Estimated by a model fitted to DFT

Y2O3 in Ia-3, interstitial Sc diffusion, bixbyite, charge +1
functional: ML-r2SCAN
migration barrier: 1.47 eV

zircon-type ZrSiO4, Sb-on-Zr substitution adjacent to an extra Na atom between lattice sites
functional: estimated HSE06
remark: shallow levels aren't counted
energy of the +2/0 transition above the valence band top: 3.72 eV

Ge in Fd-3m, Cu migration by the vacancy mechanism, diamond-cubic, on Ge's site, paired with a vacancy of Ge, charge -2
functional: ML-HSE06
migration energy: 0.83 eV

4H-SiC in P63mc, Ta_C-N_i complex
functional: estimated HSE06
binding energy (positive if they attract) (Ta_C(+2) + N_i(+1) → Ta_C–N_i(+3)): 0.18 eV

ZnO in P63mc, As_int^+5, wurtzite
functional: ML-predicted r2SCAN
activation energy for migration: 2.1 eV

wurtzite AlN, B on Al's site next to In on Al's site
functional: ML-estimated HSE06
remark: shallow levels aren't counted
transition level for +1/0 relative to the VBM: 0.64 eV

hexagonal BN, substitutional oxygen on the nitrogen sublattice beside arsenic at a nitrogen site
functional: ML-predicted HSE06
remark: shallow levels aren't counted
+1/0 level relative to the VBM: 4.04 eV

β-Ga2O3, As at a site normally held by O and an interstitial O atom side by side
functional: ML-HSE06
remark: shallow levels aren't counted
ε(+5/+4) above the valence band maximum: 0.86 eV

rutile SnO2, Be_Sn substitutional defect paired with one C atom in place of a host O atom at nearest-neighbour distance
functional: ML-predicted HSE06
fixed-charge binding energy (q = 0): 3.03 eV

quartz-type GeO2, complex of a Li interstitial and an extra, interstitial Na atom
functional: ML-HSE06
equilibrium binding energy at mid-gap: -0.56 eV

bixbyite In2O3, Te_O-Ni_i pair
functional: surrogate HSE06
remark: shallow levels aren't counted
E_C − ε(+1/0): 0.26 eV

tetragonal SrTiO3, N(i)^+1
functional: ML-predicted r2SCAN
migration barrier: 1.64 eV

monoclinic HfO2, Si-on-Hf substitution immediately neighbouring Li at an interstitial site
functional: ML-estimated HSE06
binding energy for all-neutral constituents: 1.8 eV

rutile TiO2 in P42/mnm, Ga-on-Ti substitution immediately neighbouring Cl substituting for O
functional: estimated HSE06
fixed-charge binding energy (q = +2): 0.54 eV

bulk 2H-WS2, single Si atom replacing W in the first coordination shell of Ag on the W sublattice
functional: ML-predicted HSE06
remark: shallow levels aren't counted
E_C − ε(-2/-3): 0.25 eV

zinc-blende GaAs in F-43m, one Ni atom in an interstitial position next to Be at a site normally held by Ga
functional: ML-predicted HSE06
binding energy of the pair in charge state -1: 0.21 eV

wurtzite BeO, P occupying one O site directly beside an interstitial C atom
functional: ML-estimated HSE06
remark: shallow levels aren't counted
transition level for +5/+4 relative to the VBM: 0.06 eV

monoclinic ZrO2, Sn on the Zr sublattice in the first coordination shell of Hf substituting for Zr
functional: ML-HSE06
binding energy (positive if they attract) (Fermi level at mid-gap): 0 eV

silicon, single Li interstitial and a single Cu interstitial on neighbouring sites
functional: ML-estimated HSE06
complex binding energy with E_F at the valence band's top: -0.23 eV

bulk 2H-MoS2, first-neighbour pair formed by one P atom in place of a host S atom and Zn at a site normally held by Mo
functional: ML-HSE06
binding energy with the Fermi level at the conduction band's bottom: -0.99 eV

zinc-blende AlAs in F-43m, nearest-neighbor pair of a Ni atom at an interstitial site and C in place of one As atom
functional: surrogate HSE06
remark: shallow levels aren't counted
0/-1 ionization level above the VBM: 0.96 eV

InGaZnO4 in P2/m, nearest-neighbor pair of interstitial Fe and Al substituting for Zn, an ordered alloy
functional: ML-predicted HSE06
stabilization energy of the pair in Al_Zn(+1) + Fe_i(+3) → Al_Zn–Fe_i(+4): -1.3 eV

theta-Al2O3, Br_O-Hf_Al pair
functional: estimated HSE06
fixed-charge binding energy for Br_O(+1) + Hf_Al(0) → Br_O–Hf_Al(+1): 0.35 eV

CdTe, Si interstitial [-2], zinc-blende
functional: ML-estimated HSE06
kinetic barrier to long-range diffusion: 0.85 eV

HfZrO4 in Pc, one Al atom in place of a host Zr atom directly beside Be substituting for Zr, an ordered alloy
functional: estimated HSE06
remark: shallow levels aren't counted
0/-1 level, VBM-referenced: 1.24 eV

rhombohedral LaAlO3, beryllium replacing a lanthanum atom paired with a missing oxygen atom
functional: ML-predicted HSE06
remark: shallow levels aren't counted
transition level for 0/-1 relative to the VBM: 4.24 eV

GaN in P63mc, Se_N–V_N complex in charge state +2, wurtzite
functional: surrogate r2SCAN
migration barrier: 4.29 eV

α-quartz SiO2, substitutional lithium on the silicon sublattice beside germanium substituting for silicon
functional: ML-estimated HSE06
remark: shallow levels aren't counted
position of the -1/-2 level above the VBM: 3.71 eV

orthorhombic Si2N2O, C_O-Ga_O complex
functional: ML-predicted HSE06
pair binding energy at total charge -2: 0.42 eV

zinc-blende InP, O substituting for P paired with interstitial Li at nearest-neighbour distance
functional: ML-predicted HSE06
binding energy at E_F = the conduction band's bottom: 0.58 eV

beta-Si3N4 in P63/m, interstitial Li atom next to Ta on the Si sublattice
functional: surrogate HSE06
remark: shallow levels aren't counted
transition level above valence band (+2/+1): 3.03 eV